Estimates for ideal, clean interfaces

Ni$_2$Si(101) on a RbBr(100) substrate
functional: surrogate r²SCAN+rVV10
remark: this method failed a lab check: work of separation
ideal work of separation: 0.5 J/m2

La(001)/molybdenum disilicide-structured WSi$_2$(001)
functional: surrogate r²SCAN+rVV10
remark: this method has passed no lab check, and failed one on pairs that react
ideal work of separation: 3.3 J/m2

YCu$_5$(10$\bar{1}$0) on a SrCaGe(001) substrate
functional: surrogate r²SCAN+rVV10
remark: this method failed a lab check: work of separation
ideal work of separation: 1.7 J/m2

Pb(111)/caesium chloride-structured RuSi(110)
functional: surrogate r²SCAN+rVV10
remark: this method has passed no lab check, and failed one on pairs that react
ideal work of separation: 1.5 J/m2

P3121 IrGe4(10-11) on P-6m2 MoP(10-10)
functional: surrogate r²SCAN+rVV10
ideal work of separation: 2 J/m2

K(110) on B-ended ScB2(0001) (aluminium diboride structure)
functional: surrogate r²SCAN+rVV10
remark: this method has passed no lab check, and failed one on pairs that react
ideal work of separation: 1.8 J/m2

NbP(103) on a K$_2$Se$_3$(110) substrate
functional: surrogate r²SCAN+rVV10
remark: this method failed a lab check: work of separation
ideal work of separation: 0.9 J/m2

ZrRu(100) on a NdOBr(001) substrate
functional: surrogate r²SCAN+rVV10
remark: this method failed a lab check: work of separation
ideal work of separation: 0.8 J/m2

Fm-3m PtSn2(111) on Cmc21 Ca3Ti2O7(100)
functional: surrogate r²SCAN+rVV10
remark: this method failed a lab check: work of separation
ideal work of separation: 0.8 J/m2

Fm-3m Co2FeAl(110) on Pnma SrZnO2(100)
functional: surrogate r²SCAN+rVV10
remark: this method failed a lab check: work of separation
ideal work of separation: 1.6 J/m2

Be(0001)/MoN-terminated δ-MoN-structured MoN(11$\bar{2}$0)
functional: surrogate r²SCAN+rVV10
remark: this method has passed no lab check, and failed one on pairs that react
ideal work of separation: 3.3 J/m2

Ce(111)/TiSi$_2$(010) (C49 type)
functional: surrogate r²SCAN+rVV10
remark: this method has passed no lab check, and failed one on pairs that react
ideal work of separation: 2.8 J/m2

Tl(10$\bar{1}$1) on a hexagonal GaN(10$\bar{1}$0) substrate
functional: surrogate r²SCAN+rVV10
remark: this method failed a lab check: work of separation
ideal work of separation: 1 J/m2

InTe(111) on a K$_3$P(0001) substrate
functional: surrogate r²SCAN+rVV10
remark: this method failed a lab check: work of separation
ideal work of separation: 0.7 J/m2

YGe$_3$(010) on a Gd$_3$GaO$_6$(110) substrate
functional: surrogate r²SCAN+rVV10
remark: this method failed a lab check: work of separation
ideal work of separation: 1.5 J/m2

CuSe$_2$(001) on a V$_5$Si$_3$(110) substrate
functional: surrogate r²SCAN+rVV10
ideal work of separation: 3.5 J/m2